Crystal, Space group, System, Theory, Remark, Result
WIr/Si(111) Schottky contact, -, -, ML-DFT-r2SCAN, -, interface energy -0.1 J/m²
PtMo7Se16, P1, -, "ML-r²SCAN+rVV10, quasi-harmonic to first order", -, mean linear thermal expansion at 300 K by r2SCAN 8 10⁻⁶/K
Sc3BiS2, Pmmn, "neutral S vacancy, S-rich", ML-DFT-r2SCAN, -, formation energy 4.5 eV
P6₃/m Sr₃GaN₃(0001) covered by Pnma Ni₂Si(001), -, -, ML-r²SCAN+rVV10 with HSE06 band edges, this method failed a lab check, electron barrier -0.4 eV